Values estimated by a neural network for real and hypothetical materials (not calculations).

ML-r2SCAN+U run on Li5NiOF5(001) slab (space group P4/mmm), from the bulk band edges finished: E_vac − E_VBM = 4.83 eV
ML-DD-RSH-CAM run on KAlSb4 (space group Pnma), Sb-site vacancy (remark: further charges may be stable) finished: (+1/0) charge transition level above the VBM = 0.22 eV
ML-r2SCAN+rVV10 run on PdSe2 monolayer/TiC(100) finished: unrelaxed work of separation W_sep = 0.98 J/m^2
ML-r²SCAN run on CsGe (space group P2/c), (010) surface, from the bulk band edges finished: E_vac − E_VBM = 2.07 eV
ML-r²SCAN run on La2Sn2O5(010) slab (space group Pnma) finished: E_vac − E_VBM = 4.81 eV
ML-r²SCAN run on LaSbAl2O7 (space group Pnma) finished: predicted band gap E_g = 3.94 eV
ML-r²SCAN run on Na2MgGe (space group I4122) finished: static relative permittivity = 25.5
ML-r2SCAN+rVV10 run on a-LaSiOx (La:Si = 51:49) (remark: a learned potential made the glass) finished: density (d) = 4.71 g/cm^3
ML-r2SCAN, quasi-harmonic to first order run on BaLaOF3 (space group P4/nmm) finished: mean linear thermal expansion coefficient at 300 K from r2SCAN = 15.9 10⁻⁶/K
ML-r²SCAN run on C6H5ON2Cl(100) slab (space group P2_1/c) finished: E_vac − E_VBM = 5.73 eV
ML-r2SCAN+rVV10 with HSE06 band edges run on tetragonal TiAl(110)/tetragonal CuGaTe2(110) contact (remark: this method failed a lab check) finished: electron injection barrier = 0.64 eV
ML-r²SCAN run on Co(Ti) alloy at 800 K finished: free energy of grain boundary segregation = -0.35 eV
ML-r2SCAN+U run on Mg3V2O8 (space group P4_332) finished: predicted band gap E_g = 3.89 eV
ML-r²SCAN run on Hf (space group P6/mmm), dilute Se solute finished: heat of solution with respect to the pure elemental solute = -0.39 eV
ML-r2SCAN+U run on CoPtO4 (space group Fdd2) finished: bulk modulus B_0 = 226 GPa
an ML model of a dielectric-dependent hybrid with spin–orbit coupling run on β-Al1.25Ga0.75O3/β-Al0.75In0.25GaO3 on β-AlIn0.5Ga0.5O3(010) (remark: this method failed a lab check) finished: band offset VBM(β-Al1.25Ga0.75O3) − VBM(β-Al0.75In0.25GaO3) = -0.08 eV